interface of Al₀.₆₈₇₅In₀.₃₁₂₅P with Ga₀.₁₈₇₅Al₀.₈₁₂₅P, (001) orientation, at the in-plane lattice constant of InP by ML-HSE06 + spin-orbit coupling (remark: this method failed a lab check) → valence band offset of In₀.₃₁₂₅Al₀.₆₈₇₅P with respect to Al₀.₈₁₂₅Ga₀.₁₈₇₅P -0.06 eV
interface of In₀.₂₅Ga₀.₇₅As₀.₈₁₂₅Sb₀.₁₈₇₅ with In₀.₅Al₀.₃₁₂₅Ga₀.₁₈₇₅As, (110) orientation, at the in-plane lattice constant of Hg₀.₂₅Cd₀.₇₅S₀.₄₃₇₅Se₀.₅₆₂₅ by ML-HSE06 + spin-orbit coupling (remark: this method failed a lab check) → valence band offset of In₀.₂₅Ga₀.₇₅As₀.₈₁₂₅Sb₀.₁₈₇₅ with respect to In₀.₅Al₀.₃₁₂₅Ga₀.₁₈₇₅As 0.37 eV